Machine-learning estimates, not calculations

Q: What does ML-estimated r2SCAN+rVV10 give for BiCuS₂(001) on a KMgF₃(100) substrate?
A: The interfacial work of separation is 0.28 J/m².

Q: What does ML-estimated r2SCAN+rVV10 give for Rh(100) on a TiRu(100) substrate?
A: The interfacial work of separation is 6.04 J/m².

Q: What does ML-estimated r2SCAN+rVV10 give for ScPt₃(100) on a Ti₂C(100) substrate?
A: The interfacial work of separation is 4.2 J/m².

Task: estimate the ML-estimated r2SCAN+rVV10 result for the Ni(111)–GeO₂(101) (rutile structure) interface (remark: this method failed a lab check: a work of adhesion's change between two substrates).
Answer: interfacial work of separation 1.93 J/m²

Task: estimate the ML-estimated r2SCAN+rVV10 result for Ti₃AlN(110) on an Ag₂O(110) substrate (remark: this method failed a lab check: work of separation).
Answer: interfacial work of separation 6.13 J/m²

Q: What does ML-estimated r2SCAN+rVV10 give for the AgMg(110)–MoO₃(100) (molybdite structure) interface (remark: this method failed a lab check: a work of adhesion's change between two substrates)?
A: The interfacial work of separation is 2.13 J/m².

Q: What does ML-estimated r2SCAN+rVV10 give for P6/mmm LaGa2(10-12) on Fm-3m Th(111)?
A: The interfacial work of separation is 2.35 J/m².

Q: What does ML-estimated r2SCAN+rVV10 give for TiAl₃(001) on a Pt₂Si(112) substrate?
A: The interfacial work of separation is 3.57 J/m².

Q: What does ML-estimated r2SCAN+rVV10 give for Mo₂C(101) on a RbHoS₂(0001) substrate (remark: this method failed a lab check: work of separation)?
A: The interfacial work of separation is 0.5 J/m².

Q: What does ML-estimated r2SCAN+rVV10 give for Pnma SnSe(100) on I4/mcm KN3(100)?
A: The interfacial work of separation is 0.25 J/m².

Q: What does ML-estimated r2SCAN+rVV10 give for Hf(0001) on a ScCl₃(0001) substrate (remark: this method failed a lab check: work of separation)?
A: The interfacial work of separation is 0.6 J/m².

Task: estimate the ML-estimated r2SCAN+rVV10 result for Cu₂ZnGeTe₄(001) on a PbF₄(001) substrate.
Answer: interfacial work of separation 1.84 J/m²

Q: What does ML-estimated r2SCAN+rVV10 give for I4/mcm W2B(001) on I4/m Hf5Te4(110)?
A: The interfacial work of separation is 2.41 J/m².

Task: estimate the ML-estimated r2SCAN+rVV10 result for CoSn(0001) on a Ta₅N₆(0001) substrate.
Answer: interfacial work of separation 3.41 J/m²

Q: What does ML-estimated r2SCAN+rVV10 give for ZnSe(110) on a CuInS₂(101) substrate?
A: The interfacial work of separation is 0.41 J/m².

Q: What does ML-estimated r2SCAN+rVV10 give for Fm-3m TaN(100) on P6/mmm ScB2(10-11)?
A: The interfacial work of separation is 2.97 J/m².

Q: What does ML-estimated r2SCAN+rVV10 give for IrF₃(101̄4) on a ThS₂(011) substrate?
A: The interfacial work of separation is 2.88 J/m².

Task: estimate the ML-estimated r2SCAN+rVV10 result for Y₃Ge₅(010) on a Ta₃AlC₂(0001) substrate.
Answer: interfacial work of separation 3.31 J/m²

Q: What does ML-estimated r2SCAN+rVV10 give for NbIr₃(100) on a HgI₂(001) substrate (remark: this method failed a lab check: work of separation)?
A: The interfacial work of separation is 1.91 J/m².

Task: estimate the ML-estimated r2SCAN+rVV10 result for Rb₂TeCl₆(111) on a BaTiF₆(112̄0) substrate.
Answer: interfacial work of separation 0.3 J/m²

Q: What does ML-estimated r2SCAN+rVV10 give for Sn(110) on a SrH₂(011) substrate (remark: this method failed a lab check: work of separation)?
A: The interfacial work of separation is 0.8 J/m².

Task: estimate the ML-estimated r2SCAN+rVV10 result for V₃Sb(110) on a Nb(110) substrate.
Answer: interfacial work of separation 4.66 J/m²

Task: estimate the ML-estimated r2SCAN+rVV10 result for Pt₂B(101̄0) on a Ti₃AlN(111) substrate.
Answer: interfacial work of separation 4.86 J/m²

Q: What does ML-estimated r2SCAN+rVV10 give for NbTe₂(201̄) on a CoSi₂(111) substrate?
A: The interfacial work of separation is 0.76 J/m².